{"formula": "TiP", "sg": "I41md", "case": "(103) surface", "xc": "ML-RPBE", "ΔE_COOH* (RPBE) [eV]": -1.09}
{"formula": "Ta₄Se₃", "sg": "Imm2, orthorhombic", "case": "(100) surface plane", "xc": "ML-DFT-r2SCAN", "hydrogen adsorption energy calculated with the r²SCAN functional [eV]": -0.54}
{"formula": "Cs₂Pd₃Ir₆Te₁₂", "sg": "P3̄1m, trigonal", "case": "(0001) surface plane", "xc": "ML-RPBE", "ΔE_CO* (RPBE) [eV]": -0.39}
{"formula": "Sr₃Ru₄Ge₄", "sg": "I4̄3m, cubic", "case": "(110) surface plane", "xc": "ML-DFT-r2SCAN", "H₂O adsorption energy using the regularized-restored SCAN (r²SCAN) functional [eV]": -0.99}
{"formula": "Mg2Zn2Pd", "sg": "P63/mmc", "case": "(10-12) surface", "xc": "ML-RPBE", "DFT-RPBE adsorption energy E_ads of O [eV]": -1.06}
{"formula": "Zr₆AuAl₂", "sg": "P6̄2m, hexagonal", "case": "(101̄0) surface plane", "xc": "ML-DFT-r2SCAN", "chlorine adsorption energy calculated with the r²SCAN functional [eV]": -3.13}
{"formula": "AgBaOs2", "sg": "Fm-3m", "case": "(110) surface", "xc": "ML-RPBE", "ΔE_OH* (RPBE) [eV]": -0.83}
{"formula": "RuGe", "sg": "P1", "case": "(101) surface", "xc": "ML-RPBE", "ΔE_OH* (RPBE) [eV]": -0.06}
{"formula": "Nb2CrRu", "sg": "Fm-3m", "case": "(331) surface", "xc": "ML-BEEF-vdW, on RPBE's structures", "BEEF-vdW hydrogen adsorption energy E_ads [eV]": -0.80}
{"formula": "BaNiGa", "sg": "P2₁3, cubic", "case": "(110) surface plane", "xc": "ML-RPBE", "ΔE_N₂* (RPBE) [eV]": -0.36}
{"formula": "ScB4", "sg": "P4/mbm", "case": "(221) surface", "xc": "ML-DFT-r2SCAN", "NH₃ adsorption energy using the regularized-restored SCAN (r²SCAN) functional [eV]": -1.59}
{"formula": "ReB₂", "sg": "P6/mmm, hexagonal", "case": "(101̄1) surface plane", "xc": "ML-RPBE", "ΔE_OH* (RPBE) [eV]": -0.37}
{"formula": "Ga₆Tc₃Ag₉Ir₂Au₁₂", "sg": "P1, triclinic", "case": "(011) surface plane", "xc": "ML-RPBE", "ΔE_CO* (RPBE) [eV]": -1.48}
{"formula": "PtRh5Sb6", "sg": "P-1", "case": "(001) surface", "xc": "ML-RPBE", "ΔE_CO* (RPBE) [eV]": -1.12}
{"formula": "ZrOs₂BC", "sg": "Cmcm, orthorhombic", "case": "(112) surface plane", "xc": "an ML model of the study of adsorption in HSE06 (starting from r2SCAN's structures)", "ΔE_ads(NH₃) at the HSE06 level [eV]": -1.37}
{"formula": "TiHf2C2", "sg": "C2/c", "case": "(131) surface", "xc": "an ML model of the study of adsorption in HSE06 (starting from r2SCAN's structures)", "energy of fluorine adsorption with the Heyd–Scuseria–Ernzerhof (HSE06) functional [eV]": -2.49}
{"formula": "Sc3TiTa3N8", "sg": "R-3m", "case": "(10-17) surface", "xc": "ML-DFT-r2SCAN", "sulfur adsorption energy calculated with the r²SCAN functional [eV]": -1.52}
{"formula": "Cu₂HgGeS₄", "sg": "Pmn2₁, orthorhombic", "case": "(010) surface plane", "xc": "an ML model of the study of adsorption in HSE06 (starting from r2SCAN's structures)", "energy of hydrogen adsorption with the Heyd–Scuseria–Ernzerhof (HSE06) functional [eV]": 0.99}
{"formula": "Mg₃Zn₈Al", "sg": "R3m, rhombohedral", "case": "(112̄0) surface plane", "xc": "ML-RPBE", "DFT-RPBE adsorption energy E_ads of H [eV]": 0.15}
{"formula": "Sc5Pd2H6", "sg": "I4/mmm", "case": "(101) surface", "xc": "ML-RPBE", "DFT-RPBE adsorption energy E_ads of H [eV]": -0.56}
{"formula": "LuInCl₆", "sg": "R3̄, rhombohedral", "case": "(011̄2) surface plane", "xc": "an ML model of the study of adsorption in HSE06 (starting from r2SCAN's structures)", "ΔE_ads(CO) at the HSE06 level [eV]": -0.26}
{"formula": "MgZrO₃", "sg": "Pnma, orthorhombic", "case": "(010) surface plane", "xc": "an ML model of the study of adsorption in HSE06 (starting from r2SCAN+rVV10's structures)", "energy of oxygen adsorption with the Heyd–Scuseria–Ernzerhof (HSE06) functional [eV]": 2.46}
{"formula": "Cr₄Ge", "sg": "I4/m, tetragonal", "case": "(121) surface plane", "xc": "ML-DFT-r2SCAN", "oxygen adsorption energy calculated with the r²SCAN functional [eV]": -1.87}
{"formula": "TlCo4Te5S3", "sg": "Cm", "case": "(001) surface", "xc": "ML-DFT-r2SCAN", "sulfur adsorption energy calculated with the r²SCAN functional [eV]": 0.39}
{"formula": "bcc V", "case": "(110) surface plane", "xc": "ML-RPBE", "DFT-RPBE adsorption energy E_ads of O [eV]": -2.41}
{"formula": "Sc₃GaO₄", "sg": "P3, trigonal", "case": "(101̄2) surface plane", "xc": "ML-RPBE", "DFT-RPBE adsorption energy E_ads of H [eV]": -0.40}
{"formula": "Mg₅Ag", "sg": "P6̄m2, hexagonal", "case": "(101̄0) surface plane", "xc": "ML-RPBE", "DFT-RPBE adsorption energy E_ads of O [eV]": -1.65}
{"formula": "V₃Bi₂Te₂", "sg": "I2₁3, cubic", "case": "(100) surface plane", "xc": "ML-DFT-r2SCAN", "oxygen adsorption energy calculated with the r²SCAN functional [eV]": -0.86}
{"formula": "La9Mg3CuPt2Rh", "sg": "P4/mmm", "case": "(001) surface", "xc": "ML-RPBE", "DFT-RPBE adsorption energy E_ads of O [eV]": -2.67}
{"formula": "CuCo₂Te₄", "sg": "Fd3̄m, cubic", "case": "(100) surface plane", "xc": "ML-DFT-r2SCAN", "fluorine adsorption energy calculated with the r²SCAN functional [eV]": 0.11}
{"formula": "Y3SbS2", "sg": "P-3m1", "case": "(0001) surface", "xc": "ML-RPBE", "DFT-RPBE adsorption energy E_ads of O [eV]": -2.57}
{"formula": "Ru₅Ni₄", "sg": "I4/mmm, tetragonal", "case": "(301) surface plane", "xc": "ML-DFT-r2SCAN", "nitrogen adsorption energy calculated with the r²SCAN functional [eV]": -0.99}